Estimated by a model fitted to DFT

Calculations on hexagonal MoTe2(0001) on top of Sr2NI(0001) with ML-predicted r2SCAN+rVV10 yield a work of separation W_sep of 0.18 J m-2.
Calculations on Imma Ca3GeO(110) on Fddd BaAu2P4(011) with ML-predicted r2SCAN+rVV10 yield a work of separation W_sep of 1.8 J m-2.
With ML-predicted r2SCAN+rVV10, we obtain for Ru(0001) on top of IrF3(10-11) (remark: this method failed a lab check: work of separation) a work of separation W_sep of 2.33 J m-2.
With ML-predicted r2SCAN+rVV10, we obtain for BaMg2Bi2(10-11) on top of SrSi6N8(100) a work of separation W_sep of 1.02 J m-2.
Calculations on TaN(10-10) [P-6m2] on top of monoclinic Ga2O3(100) with ML-predicted r2SCAN+rVV10 (remark: this method failed a lab check: work of separation) yield a work of separation W_sep of 2.3 J m-2.
With ML-predicted r2SCAN+rVV10, we obtain for ZnGeO3(0001) on top of ε-GaSe(0001) a work of separation W_sep of 0.39 J m-2.
With ML-predicted r2SCAN+rVV10, we obtain for C2/m TaAs2(20-1) on Pm-3m Ti3AlN(110) a work of separation W_sep of 3.61 J m-2.
With ML-predicted r2SCAN+rVV10, we obtain for NiB(110) on top of NbAs(103) a work of separation W_sep of 2.59 J m-2.
With ML-predicted r2SCAN+rVV10, we obtain for TiIr3(111) on top of Mg2V2O7(001) (remark: this method failed a lab check: work of separation) a work of separation W_sep of 1.45 J m-2.
Calculations on Sn(110) on top of Al(100) with ML-predicted r2SCAN+rVV10 yield a work of separation W_sep of 1.34 J m-2.
Calculations on Nb3B4(001) on top of HgCdTe2(001) [zincblende (100)] with ML-predicted r2SCAN+rVV10 (remark: this method failed a lab check: work of separation) yield a work of separation W_sep of 2.2 J m-2.
Calculations on GaP(110) on top of K2MgH4(001) with ML-predicted r2SCAN+rVV10 yield a work of separation W_sep of 0.47 J m-2.
Calculations on Al(110) on top of AlNbO4(001) with ML-predicted r2SCAN+rVV10 (remark: this method failed a lab check: work of separation) yield a work of separation W_sep of 0.68 J m-2.
Calculations on P63mc CdSe(11-20) on Ama2 Sr2GeSe4(010) with ML-predicted r2SCAN+rVV10 yield a work of separation W_sep of 0.47 J m-2.
Calculations on Ir2P(111) on top of SrTiO3(100) with ML-predicted r2SCAN+rVV10 (remark: this method failed a lab check: work of separation) yield a work of separation W_sep of 1.25 J m-2.
Calculations on AlB2-type YSi2(10-10) on top of Sr3As4(110) with ML-predicted r2SCAN+rVV10 (remark: this method failed a lab check: work of separation) yield a work of separation W_sep of 1.06 J m-2.
Calculations on I4/m Ti5Se4(110) on P6/mmm ScB2(11-20) with ML-predicted r2SCAN+rVV10 yield a work of separation W_sep of 1.87 J m-2.
With ML-predicted r2SCAN+rVV10, we obtain for TiIr3(110) on top of Pt3Si(10-1) a work of separation W_sep of 4.49 J m-2.
With ML-predicted r2SCAN+rVV10, we obtain for LaMg(110) on top of HfN(100) a work of separation W_sep of 1.82 J m-2.
Calculations on Hf3AlN(001) on top of MgBe2N2(0001) with ML-predicted r2SCAN+rVV10 (remark: this method failed a lab check: work of separation) yield a work of separation W_sep of 1.15 J m-2.
Calculations on Ni3Si(100) on top of BaSiF6(11-20) with ML-predicted r2SCAN+rVV10 (remark: this method failed a lab check: work of separation) yield a work of separation W_sep of 0.5 J m-2.
Calculations on MgAg(111) on top of Rb2Te(111) with ML-predicted r2SCAN+rVV10 (remark: this method failed a lab check: work of separation) yield a work of separation W_sep of 0.48 J m-2.
With ML-predicted r2SCAN+rVV10, we obtain for CuPd(110) on O-ended PtCoO2(0001) (delafossite structure) (remark: this method has passed no lab check, and failed one on pairs that react) a work of separation W_sep of 2.84 J m-2.
Calculations on Fd-3m NdMg2(111) on Pm-3m TiIr3(111) with ML-predicted r2SCAN+rVV10 yield a work of separation W_sep of 3.4 J m-2.
With ML-predicted r2SCAN+rVV10, we obtain for AgAlTe2(101) on top of ZrGeO4(112) a work of separation W_sep of 0.94 J m-2.
Calculations on SrNbO3(010) on top of SrGa4(112) with ML-predicted r2SCAN+rVV10 yield a work of separation W_sep of 1.46 J m-2.
With ML-predicted r2SCAN+rVV10, we obtain for Pt(001)/TaN(11−20) (ε-TaN structure) (remark: this method has passed no lab check, and failed one on pairs that react) a work of separation W_sep of 2.48 J m-2.
Calculations on CuAu3(110) on top of rhombohedral BaTiO3(11-20) with ML-predicted r2SCAN+rVV10 (remark: this method failed a lab check: work of separation) yield a work of separation W_sep of 1.33 J m-2.
With ML-predicted r2SCAN+rVV10, we obtain for Fd-3m ZrMo2(100) on Pnnm PtGe2(110) a work of separation W_sep of 3.72 J m-2.
Calculations on SiGe(110) on top of CuAlSe2(110) with ML-predicted r2SCAN+rVV10 yield a work of separation W_sep of 1.74 J m-2.
Calculations on P42/mnm RuO2(101) on Im-3m W(100) with ML-predicted r2SCAN+rVV10 yield a work of separation W_sep of 4.94 J m-2.
Calculations on MgSb2O6(001) on top of Ba2SnO4(001) with ML-predicted r2SCAN+rVV10 yield a work of separation W_sep of 1 J m-2.